Estimated by a model fitted to DFT

## 4H-SiC, Na on C's site next to P on Si's site
ML-estimated HSE06 results
fixed-charge binding energy (q = +2): 0.8 eV

## hafnon, HfSiO4, Ge atom occupying a Si site paired with Zn substituting for Si
ML-HSE06 results
complex binding energy for total charge -4: -1.04 eV